{"formula": "amorphous Sb15Ga6Te68Ge11", "xc": "an ML model of a learned potential", "mass per unit volume [g/cm³]": 5.66}
{"formula": "amorphous GaSiSeS (atomic ratio Ga:Si:Se:S = 14:14:58:14)", "xc": "an ML model of a learned potential", "mass per unit volume [g/cm³]": 3.56}
{"formula": "amorphous Si23As26Sb39Te12", "xc": "an ML model of a learned potential", "mass per unit volume [g/cm³]": 5.10}
{"formula": "amorphous SiSbTeSe (atomic ratio Si:Sb:Te:Se = 14:25:25:36)", "xc": "an ML model of a learned potential", "mass per unit volume [g/cm³]": 4.66}